Estimates, from a fitted model

For each compound: ML-estimated incompressibility [GPa]; ML-estimated modulus of rigidity [GPa]; ML-estimated atomic volume [Å^3]
SbMnS is 44.7 31.4 20.7
CrGa2 is 90 45.8 14.82
Ho3O4 is 147 66 14.94
CeAlNi4 is 141 61 14.19
Sr0.084Ca0.036Sc1.98Mn2.43Fe0.47Si3O12 is 153 73 11.05
WReO is 349 171 12.35
K3TbI6 is 11.3 5.7 44.4
Gd0.94Sr0.06 is 33.2 19.4 34.4
Y1.9Tb0.1Si4P6C is 74 47.9 18.76
Cd0.9991V0.0009Se is 53 15.2 28.1
CsEuCd4As4 is 38.8 22.0 27.3
BFeS4Sn is 39.8 22.0 19.24
GaBS3 is 38.3 22.9 19.45
Cs3S is 6.0 2.28 65.7
Ga2PtO4 is 206 74 10.97
Ti0.3Mn0.7 is 138 88 13.19
Ca2MnSi2O7 is 100 37.9 13.01
Na5BS4 is 25.9 12.3 21.3
NaMnO3 is 66 34.3 11.81
AgCo0.92Fe0.08O2.058 is 169 52 11.12
B0.67C0.2N0.8 is 145 120 8.67
SmGe2Hf is 101 59 20.9
C2CaCs2O6 is 41.3 20.0 16.29
Ba(HSO3)2 is 30.0 13.7 13.52